Machine-learning estimates for possibly hypothetical materials (not calculations):

[ML-r2SCAN] NbSi2/β-Ga2O3(100) stack: interfacial energy per unit area (γ_int) = 1.0 J m⁻²
[ML-r²SCAN+rVV10 with HSE06 band edges] Bi(0001) bonded to Hf-terminated SrHfO3(010): electron Schottky barrier = 3.1 eV
[ML-r2SCAN] LiAlCl4 in P21/c: optical permittivity ε_opt = 2.5
[ML-HSE06] YCuZn2Te4 in R3m: estimated energy band gap = 1.1 eV
[ML-r2SCAN] Co in Fm-3m, single lanthanum impurity atom: E_sol relative to the pure solute element = 3.5 eV
[ML-HSE06] Rb5AsS8 in Cm, (101) surface, from the bulk band edges: ionization potential = 4.8 eV
[ML-r²SCAN+rVV10] 1L-PbI2/ZrSiTe: unrelaxed W_sep = 0.2 J m⁻²
[ML-HSE06+SOC] interface of GaAsSb (75% Sb) with InGaAs (37.5% In), coherently strained to (110)-oriented Zn0.8125Cd0.1875S (remark: this method failed a lab check): valence band offset (GaAs0.25Sb0.75 relative to In0.375Ga0.625As) = 0.8 eV
[ML-r²SCAN with HSE06 band edges] ThSiC2 in Cmce, Cl replacing C (remark: further charges may be stable): (0/-1) level relative to the valence band maximum = 1.5 eV
[ML-r²SCAN on a learned potential's paths] TaW2B in Cmcm, B hopping between interstitial positions, path: the easiest: activation energy for migration = 1.5 eV
[ML-r2SCAN] LaNiCu in Pmma, (001) surface: surface energy per unit area = 1.0 J m⁻²
[ML-r2SCAN] LiBiF6 in R-3: electron band mass = 1.3 m0
[ML-r²SCAN with HSE06 band edges] Cu2As/InAs(110) stack (remark: this method failed a lab check): electron Schottky barrier = -0.4 eV
[ML-r²SCAN+U and HSE06] WO(SbO4) in P212121: optical permittivity ε_opt = 4.6
[ML-r²SCAN with HSE06's shift] amorphous Si91B9 oxynitride with 25% N (remark: a learned potential made the glass; this method failed a lab check): estimated Tauc optical gap = 5.6 eV
[ML-r²SCAN+rVV10] bilayer CaBr2 (remark: this method failed a lab check): work of separation W_sep = 0.17 J m⁻²